Values estimated by a neural network for real and hypothetical materials

rhombohedral Li2MgSi3O8 (R3) by ML-DFT-r2SCAN (remark: without LO-TO splitting) => highest optical phonon frequency at Γ 1119 cm-1
tetragonal TaAs (001) contact to rhombohedral BaTiF6 (11-20) by ML-r2SCAN+rVV10 with HSE06 band edges (remark: this method failed a lab check) => Ec − EF at the interface 0.5 eV